compound	space group	method	log-log slope of magnetic moment versus volume
CoPt7	Fm-3m	ML-r2SCAN	0.56
Ge8Hf2Ti10VY2	Cmcm	ML-r2SCAN	3.17
Mg3MnNiO10SeSr2	Fm-3m	ML-r2SCAN+U	0.15
Cr2Ni9OsRh	Fmm2	ML-r2SCAN	1.96
Ge3NiP4	I-42m	ML-r2SCAN	2.25
BaMnMo2O8	C2/m	ML-r2SCAN+U	-0.01
Ca3Ir8Y	R3m	ML-r2SCAN	4.39
Ca3CuN2O	P4/mmm	ML-r2SCAN	0.24